Estimates, from a fitted model

# ML-estimated bandgap [electronvolts]; ML-estimated Debye temperature [K]; ML-estimated enthalpy of formation [eV/atom]
Yb(AsS2)2: 1.53 218 -0.8
Mn3Sb2S8: 1.49 262 -0.61
CsPbHO3: 2.42 181 -1.2
Na2V4CuO12: 1.86 378 -2.2
Eu2Si2O7: 3.45 429 -3.4
KMg2BiF8: 5.88 367 -3.2
Mg2Pb0.9In0.1: 0.16 250 -0.17
Ti0.9Zr0.1Se2: 0.08 231 -1.2
Dy3V3Sn2Te12Se2: 0.13 177 -0.8
BOH: 7.81 338 -1.3
Ba0.3Ca0.7Cu2GeS4: 2.47 319 -0.9
Cd0.93Pb0.07I2 (P63mc, no. 186): 3.12 122 -0.68
Cd3Ru2MoO10: 1.29 355 -1.5
Cu2CdGe0.36Sn0.64Se4 (I-42m, no. 121): 1.00 225 -0.43
CdS0.95Se0.05: 2.35 215 -0.78
Pr7Mn3ClO13: 2.88 363 -3.3
LiSb3FeS6: 0.99 249 -0.51
SrGeS3: 3.04 270 -1.3
Al0.9Ga0.1As: 2.25 380 -0.57
Nd1.5Dy0.5S3 (Pnma, no. 62): 2.33 290 -2.4
Zn0.5Cu1.5O: 1.86 240 -0.76
Eu3Mg2Sb3O14: 3.25 456 -2.7
AgBaPrS3: 2.45 248 -1.9
R-3m Ag0.65Bi0.45Br0.1I1.9: 1.65 107 -0.38
K3Ga3Si7Se20: 2.79 203 -0.8
Bi0.58Dy0.42PO4: 4.27 383 -2.6
GdTm3S6: 2.08 277 -2.3
DySb0.09In2.91S6: 1.32 270 -1.1
Yb2MnZn0.2Ni0.8O6: 1.71 428 -2.7
Cd0.6Zn2.4N2: 1.16 384 -0.01
Hg0.95Zn0.05Cr2S4: 1.37 248 -0.77
barium yttrium oxide (BaY2O4): 5.22 427 -3.7